Machine-learning estimates for possibly hypothetical materials.

We ran ML-DFT (r2SCAN) on cubic K2AcIO6 [#225] and found that its hole effective mass mp* is 2.94 m_0.
We ran ML-r2SCAN+rVV10 on tetragonal NaSn2I5 [#140] and found that its hole effective mass mp* is 1.12 m_0.
We ran ML-DFT (r2SCAN) on orthorhombic Mn6Zn6FePd3S16 [#36] and found that its hole effective mass mp* is 3.6 m_0.
When monoclinic BiWO4F [#12] is calculated with ML-DFT (r2SCAN), the hole effective mass mp* is 1.94 m_0.
When monoclinic KYGeSe3 [#11] is calculated with ML-r2SCAN+rVV10, without spin-orbit coupling, averaged at 300 K, over all directions, the mean hole effective mass mh* is 0.96 m_0.
When trigonal RbLi2RhH6 [#164] is calculated with ML-DFT (r2SCAN), the hole effective mass mp* is 10.4 m_0.
When orthorhombic BaAl4Se7 [#31] is calculated with ML-DFT (r2SCAN), the hole effective mass mp* is 2.05 m_0.
We ran ML-DFT (r2SCAN) on monoclinic AlGaSi8C8N2 [#5] and found that its hole effective mass mp* is 0.85 m_0.
We ran ML-DFT (r2SCAN) on monoclinic Cs6BaNa9Gd3O20 [#8] and found that its hole effective mass mp* is 6.8 m_0.
We ran ML-r2SCAN+rVV10 on tetragonal NiMnF8 [#82] and found that its hole effective mass mp* is 13.7 m_0.
When AgAl2F7 [Imma] is calculated with ML-DFT (r2SCAN), the hole effective mass mp* is 15.7 m_0.
We ran ML-r2SCAN+rVV10 on tetragonal K2Hf2Ag3F13 [#111] and found that its hole effective mass mp* is 13.9 m_0.